Surrogate-model predictions

We ran ML-predicted HSE06 on the Li_Ga-Ga_i complex in monoclinic Ga2O3 (remark: shallow levels aren't counted) and found that its +2/+1 thermodynamic level (from VBM) is 0.72 eV. We ran ML-predicted HSE06 on a complex of N at an As site and a Sn_In substitution in CuAu-I ordered InGaAs2 (an ordered alloy) and found that its binding energy when E_F lies at the conduction band's bottom is -0.01 eV. We ran ML-HSE06 on Ti on Si's site next to vanadium (V, which isn't a vacancy) on Si's site in 4H-SiC (space group P63mc) (remark: shallow levels aren't counted) and found that its transition level above valence band (0/-1) is 1.99 eV. We ran ML-HSE06 on Ta substituting for Zn and one Ca atom in place of a host Zn atom on neighbouring sites in wurtzite ZnO and found that its binding energy (positive if they attract) (between neutral defects) is 0.1 eV. When a complex of a N atom occupying an O site and a N_i interstitial in monoclinic HfO2 (space group P21/c) is calculated with surrogate HSE06, the binding energy (positive if they attract) (Fermi level at mid-gap) is 0.93 eV. We ran ML-predicted r2SCAN on P_int in the +5 charge state in AlN (space group P63mc) (wurtzite) and found that its migration barrier is 3.04 eV. When substitutional Fe on the La site with Sn at a site normally held by La as its nearest neighbour in hexagonal La2O3 is calculated with ML-predicted HSE06 (remark: shallow levels aren't counted), the +3/+2 level, VBM-referenced is 0.32 eV. We ran estimated HSE06 on the 0 state of vacancy-mediated C_P (V_P partner) in zinc-blende InP and found that its migration barrier is 2.19 eV. We ran ML-predicted HSE06 on Si at a Ga site paired with a Ni_i interstitial in zinc-blende GaAs and found that its binding energy (positive if they attract) (Fermi level at mid-gap) is 0.1 eV. We ran estimated HSE06 on rhenium at a zirconium site next to a Cu_i interstitial in monoclinic ZrO2 (space group P21/c) and found that its binding energy (positive if they attract) (between neutral defects) is 0.85 eV. We ran estimated r2SCAN on vacancy-mediated Ba diffusion in SnO2 (space group P42/mnm) (rutile, on Sn's site, paired with a vacancy of Sn, charge -6) and found that its migration barrier is 3.01 eV. When an interstitial Na atom in the first coordination shell of Se substituting for O in HfZrO4 (space group Pc) (an ordered alloy) is calculated with ML-estimated HSE06 (remark: shallow levels aren't counted), the +3/+1 thermodynamic level (from VBM) is 1.69 eV.